Surrogate-model predictions

surrogate r2SCAN+rVV10 run on P-43m Cu3NbSe4(110) on Pnma CsPbBr3(010) finished: work of separation = 0.6 J/m²
surrogate r2SCAN+rVV10 run on NiB(010) (Cmcm) on top of AgCu2PS4(010) (Pmn21) (remark: this method failed a lab check: work of separation) finished: work of separation = 1.21 J/m²
surrogate r2SCAN+rVV10 run on TiB2(10-12) (P6/mmm) on top of TmMg(100) (Pm-3m) finished: work of separation = 3.64 J/m²
surrogate r2SCAN+rVV10 run on Nb3S4(10-10) (P63/m) on top of LaCuO3(11-20) (R-3c) finished: work of separation = 2.62 J/m²
surrogate r2SCAN+rVV10 run on BaTiO3(100) (P4mm) on top of Ca4P2O(001) (I4/mmm) finished: work of separation = 1.61 J/m²
surrogate r2SCAN+rVV10 run on PdCu3(100) (Pm-3m) on top of Cu2ZnGeTe4(001) (I-4) (remark: this method failed a lab check: work of separation) finished: work of separation = 1.92 J/m²
surrogate r2SCAN+rVV10 run on YIr2(100) (Fd-3m) on top of ZnGeN2(010) (Pna21) (remark: this method failed a lab check: work of separation) finished: work of separation = 2.89 J/m²
surrogate r2SCAN+rVV10 run on MgAg(110) (Pm-3m) on top of NbO(110) (Pm-3m) finished: work of separation = 1.61 J/m²
surrogate r2SCAN+rVV10 run on MoO2(100) (P21/c) on top of TaO2(100) (P42/mnm) finished: work of separation = 3.3 J/m²
surrogate r2SCAN+rVV10 run on Nb2Se3(10-1) (P21/m) on top of PrMg(111) (Pm-3m) finished: work of separation = 1.63 J/m²
surrogate r2SCAN+rVV10 run on Immm CsS(010) on Fd-3m Ge(111) finished: work of separation = 0.62 J/m²
surrogate r2SCAN+rVV10 run on PtTe(0001) (R-3m) on top of Mg3Sb2(10-11) (P-3m1) (remark: this method failed a lab check: work of separation) finished: work of separation = 0.5 J/m²